At the ML-r2SCAN+rVV10 level, ordered CdTe₀.₇₅S₀.₂₅ (space group P4/ncc) shows an electron mass (along c) of 0.128 m_e. At the ML-r²SCAN level, Pb₂ZnF₆ (space group P4₂/ncm) shows an electron mass (along c) of 0.67 m_e. At the ML-r2SCAN+U+rVV10 level, HgCoCl4 (space group C2221) shows an electron mass (along c) of 0.64 m_e. According to ML-r²SCAN, Gd4SiO8 (space group Imm2) has an electron mass (along c) of 7.6 m_e. At the ML-r2SCAN+rVV10 level, Na₅Te₂Cl (space group I4/mcm) shows an electron mass (along c) of 0.248 m_e. At the ML-r²SCAN level, Cs6PaMo3O15 (space group R-3) shows an electron mass (along c) of 16.5 m_e. According to ML-r²SCAN, InAsS4 (space group R-3) has an electron mass (along c) of 1.28 m_e. At the ML-r²SCAN level, BaGaSiB₃O₉ (space group P2₁) shows an electron mass (along c) of 0.56 m_e. At the ML-r²SCAN level, SrSeO₄ (space group I4₁/a) shows an electron mass (along c) of 0.61 m_e. At the ML-r2SCAN+rVV10 level, Se₅I₂O₁₈ (space group C2/c) shows an electron mass (along c) of 1.97 m_e. According to ML-r2SCAN+rVV10, AgAl3P2Te2 (space group P-4m2) has an electron mass (along c) of 1.03 m_e. At the ML-r2SCAN+rVV10 level, C₂₄H₂₂CuN₄O₁₀S₂ (space group P1̄) shows an electron mass (along c) of 8.6 m_e. At the ML-r²SCAN level, CaB2C2 (space group Cmce) shows an electron mass (along c) of 0.83 m_e. At the ML-r²SCAN level, Pb₂AlPaO₆ (space group R3) shows an electron mass (along c) of 7.7 m_e. At the ML-r2SCAN+rVV10 level, CsNa₂PS₄ (space group I4̄2m) shows an electron mass (along c) of 0.70 m_e. According to ML-r²SCAN, GeF₄ (space group I4₁/amd) has an electron mass (along c) of 0.63 m_e. At the ML-r2SCAN+rVV10 level, CsPrTeBr₂ (space group I4/mmm) shows an electron mass (along c) of 1.04 m_e. At the ML-r²SCAN level, ordered AgIn₀.₅Ga₀.₅Se₂ (space group I4̄) shows an electron mass (along c) of 0.085 m_e. According to ML-r2SCAN+rVV10, SrHg3Sb8O16 (space group I-4) has an electron mass (along c) of 2.57 m_e. At the ML-r2SCAN+rVV10 level, BaLu₂Se₄ (space group Pnma) shows an electron mass (along c) of 0.58 m_e. According to ML-r²SCAN, GdAuO (space group P4/nmm) has an electron mass (along c) of 1.71 m_e. At the ML-r2SCAN+rVV10 level, CsMg₂Be₂AuS₆ (space group P3m1) shows an electron mass (along c) of 2.80 m_e. At the ML-r²SCAN level, Cs₃Li₂Ga₅AsH₁₇ (space group P3₂21) shows an electron mass (along c) of 0.71 m_e. According to ML-r²SCAN, Cs₇Ac₂Np₄B₄O₂₄ (space group P3̄m1) has an electron mass (along c) of 12.9 m_e. According to ML-r2SCAN+rVV10, Sr₂HgZn₂Te₅ (space group I4̄m2) has an electron mass (along c) of 0.273 m_e. At the ML-r²SCAN level, KIn(SeO₃)₂ (space group Pnma) shows an electron mass (along c) of 0.92 m_e. At the ML-r²SCAN level, Ag6Se2ICl (space group P-1) shows an electron mass (along c) of 0.207 m_e. At the ML-r2SCAN+rVV10 level, RbBaUS4 (space group I4mm) shows an electron mass (along c) of 16.7 m_e. According to ML-r²SCAN, TlFe2F7 (space group Cmmm) has an electron mass (along c) of 16.9 m_e. At the ML-r2SCAN+rVV10 level, KHgInCl₆ (space group P312) shows an electron mass (along c) of 0.86 m_e. According to ML-r²SCAN, Li3Au3PdO8 (space group R-3m) has an electron mass (along c) of 1.15 m_e. According to ML-r²SCAN, Cu₄ZrP₁₀ (space group R3m) has an electron mass (along c) of 0.34 m_e.